Rough figures, taken from calculations and perturbed at random

The Mg–Ta complex (Mg_Hf–Ta_Hf) in HfO2 (space group No. 29) was studied in approximate HSE06 (remark: some electrons of Mg_Hf–Ta_Hf(-5) may be the host's own; Mg_Hf–Ta_Hf(-5) may not be converged; some electrons of Ta_Hf(-3) may be the host's own), where its binding energy for Mg_Hf^2- + Ta_Hf^3- -> (Mg_Hf–Ta_Hf)^5- (isolated defects minus complex) equals -0.28 eV. Within approximate HSE06, the Si–Zn complex (Si_Ga–Zn_Ga) in zinc-blende AsGa is found to have a binding energy for Si_Ga^1+ + Zn_Ga^1- -> (Si_Ga–Zn_Ga)^0 (isolated defects minus complex) of 0.29 eV. The B–O complex (B_Si–O_C) in 4H-CSi (space group No. 186) was studied in approximate HSE06, where its binding energy for B_Si^1- + O_C^2+ -> (B_Si–O_C)^1+ (isolated defects minus complex) equals 2.54 eV. Within approximate HSE06, the Ga–Sb complex (Ga_Si–Sb_Si) in zinc-blende GeSi (space group No. 216) (chemically ordered alloy) is found to have a binding energy for Fermi energy at the valence band edge (isolated defects minus complex) of 0.16 eV.